Surrogate-model predictions

1. Pnma NdGaO3(110) on R-3 ScCl3(0001): surrogate r2SCAN+rVV10 work of separation 0.4 J/m²
2. MgAg(100) on top of hexagonal Co(0001): surrogate r2SCAN+rVV10 work of separation 2.7 J/m²
3. TiC(100) on top of YGa2(11-20): surrogate r2SCAN+rVV10 work of separation 2 J/m²
4. KMgF3(110) covered by Ag(111): surrogate r2SCAN+rVV10 (remark: this method failed a lab check: a work of adhesion's change between two substrates) work of separation 0.4 J/m²
5. NdCd(111) on top of WS2(0001): surrogate r2SCAN+rVV10 (remark: this method failed a lab check: work of separation) work of separation 1.3 J/m²
6. Cu(100) on top of YAg(110): surrogate r2SCAN+rVV10 work of separation 2.8 J/m²
7. TaN(10-10) (P-6m2) on top of SrMg(110): surrogate r2SCAN+rVV10 work of separation 1.9 J/m²
8. YPtSb(110) on top of BaO(100): surrogate r2SCAN+rVV10 work of separation 1 J/m²
9. HoTl(110) on top of NaMgF3(010): surrogate r2SCAN+rVV10 (remark: this method failed a lab check: work of separation) work of separation 0.9 J/m²
10. Ti2GaN(0001) on top of Cr(100): surrogate r2SCAN+rVV10 work of separation 3.6 J/m²
11. C2/m NbSb2(20-1) on C2/m Pt3Si(11-1): surrogate r2SCAN+rVV10 work of separation 2.2 J/m²
12. Pm-3m SrMg(111) on Fm-3m MgO(100): surrogate r2SCAN+rVV10 (remark: this method failed a lab check: work of separation) work of separation 0.6 J/m²
13. Pm-3m ThRh3(100) on Pbca PdSe2(001): surrogate r2SCAN+rVV10 (remark: this method failed a lab check: work of separation) work of separation 2.6 J/m²
14. YB2(11-20) on top of ZrSi2(001): surrogate r2SCAN+rVV10 work of separation 2.2 J/m²
15. Fm-3m LaBi(100) on Pn-3m Ag2O(110): surrogate r2SCAN+rVV10 (remark: this method failed a lab check: work of separation) work of separation 1.8 J/m²
16. WC(10-10) on top of TiB(210): surrogate r2SCAN+rVV10 work of separation 4.9 J/m²
17. NbIr3(100) on top of Ni3S2(10-11): surrogate r2SCAN+rVV10 work of separation 3.6 J/m²
18. W2C(101) on top of NiTe2(0001): surrogate r2SCAN+rVV10 work of separation 2.5 J/m²
19. W-ended W2B(001) covered by Sc(0001): surrogate r2SCAN+rVV10 (remark: this method has passed no lab check, and failed one on pairs that react) work of separation 4.5 J/m²
20. Nb2AlC(0001) on top of ZrOS(110): surrogate r2SCAN+rVV10 (remark: this method failed a lab check: work of separation) work of separation 2.6 J/m²
21. TbHg(110) on top of Sr3BiN(110): surrogate r2SCAN+rVV10 (remark: this method failed a lab check: work of separation) work of separation 1.3 J/m²
22. LiGa(111) on top of cubic CdSe(111)A: surrogate r2SCAN+rVV10 (remark: this method failed a lab check: work of separation) work of separation 1.1 J/m²
23. Nb(111) on top of Ta2AlC(0001): surrogate r2SCAN+rVV10 work of separation 4.6 J/m²
24. CdSiAs2(110) on top of BeTe(110): surrogate r2SCAN+rVV10 work of separation 1.2 J/m²